Calculated results with some random noise added

approximate HSE06 run on 4H-SiC (P63mc), B on Si's site next to interstitial C finished: complex binding energy (B_Si⁻ + C_i²⁺ → (B_Si–C_i)⁺, positive = bound) = 3.68 eV
approximate HSE06 run on HfZrO4 (Pc, #7), F-for-O substitution neighboring a Zr vacancy defect, an ordered alloy (remark: F_O–v_Zr can rearrange into a lower defect; v_Zr can rearrange into a lower defect) finished: complex binding energy (F_O⁺ + v_Zr²⁻ → (F_O–v_Zr)⁻, positive = bound) = 1.33 eV
approximate HSE06 run on polar orthorhombic HfO2 (Pca2_1, #29), Y-for-Hf substitution neighboring an O vacancy defect finished: complex binding energy (Y_Hf⁻ + v_O⁺ → (Y_Hf–v_O)⁰, positive = bound) = 0.25 eV
approximate HSE06 run on alpha-Al2O3, F-for-O substitution neighboring a N-for-O substitution finished: complex binding energy (neutral defects, positive = bound) = 6.27 eV
approximate HSE06 run on diamond cubic Si (Fd-3m), Au on Si's site next to interstitial Mn finished: complex binding energy (Au_Si⁰ + Mn_i⁺ → (Au_Si–Mn_i)⁺, positive = bound) = 1.71 eV
approximate HSE06 run on GaN, C-for-Ga substitution neighboring a P-for-N substitution (remark: C_Ga–P_N(+5) may not be converged; C_Ga–P_N can rearrange into a lower defect) finished: complex binding energy (C_Ga²⁺ + P_N⁺ + 2 h⁺ → (C_Ga–P_N)⁵⁺, positive = bound) = 3.32 eV
approximate HSE06 run on AlN, S-for-N substitution neighboring a S-for-N substitution finished: complex binding energy (S_N⁰ + S_N⁰ → (S_N–S_N)⁰, positive = bound) = 0.25 eV
approximate HSE06 run on beta-Ga2O3 (C2/m, #12), Si-for-Ga substitution neighboring a Zn-for-Ga substitution finished: complex binding energy (neutral defects, positive = bound) = 3.99 eV
approximate HSE06 run on InGaZnO4 (P2/m, #10), O vacancy defect neighboring a Zn vacancy defect, an ordered alloy finished: complex binding energy (v_O²⁺ + v_Zn⁻ → (v_O–v_Zn)⁺, positive = bound) = 1.4 eV
approximate HSE06 run on tetragonal GeO2, N-for-O substitution neighboring H in an interstitial position finished: complex binding energy (N_O⁰ + H_i⁺ → (N_O–H_i)⁺, positive = bound) = -0.17 eV